Machine-learning estimates for known or invented materials (not first-principles results):

According to ML-HSE06 + spin-orbit coupling, the Sn/In₀.₀₆₂₅Al₀.₂₅Ga₀.₆₈₇₅As interface, pseudomorphic on GaAs(110) (remark: this method failed a lab check) has an electron barrier from the first layer into the second of 0.38 eV. According to ML-r2SCAN, Mg3Zn3CdHgO8 [P2] (at 300 K) has an isotopically pure lattice thermal conductivity of 6.5 W/(m K). At the ML-r2SCAN level, Cu₃Pt₂Tb [P6/mmm] (remark: 4f levels left out) shows an estimated band gap of 0.00 eV. At the ML-r2SCAN and r2SCAN+rVV10 level, Al₄HgP₄S [Fddd] shows an electronic permittivity of 7.56.